Estimates, from a fitted model

For each compound: ML-estimated band gap [eV]; ML-estimated volume per atom [Å³ per atom]; ML-estimated θ_D [kelvins]; ML-estimated energy of formation [eV/atom]
Gd1.55Y0.45S3 2.09, 22.6, 289, -2.3
SiS3 2.99, 23.9, 237, -0.63
ordered Ba0.2Ca0.8Se [No. 12] 3.61, 28.1, 284, -2.3
Li4.31H0.06Ga0.89Sn0.24O4 5.22, 9.83, 593, -2.2
CdAl4As4Se 2.22, 23.5, 319, -0.62
BaLiB0.8Lu0.2Se3 2.59, 24.7, 209, -1.4
Pr0.4In0.6LuSe3 1.42, 25.5, 214, -1.6
TlInSe0.6Te1.4 0.83, 30.9, 139, -0.45
LiCr5Se8 0.78, 19.89, 265, -0.78
HoPPd2O6 2.31, 12.72, 351, -2.2
Cu0.5Cd0.5Br2 2.37, 27.6, 143, -0.78
ZnP1.85S0.15O6 7.11, 11.90, 487, -2.3
Y1.99Dy0.01O2S 4.71, 16.34, 464, -3.7
Li2Sn(PSe3)2 1.89, 23.9, 187, -0.56
CuH2S2 2.29, 14.13, 289, -0.22
K4Ag8Ga2CoSe10 1.49, 25.2, 163, -0.61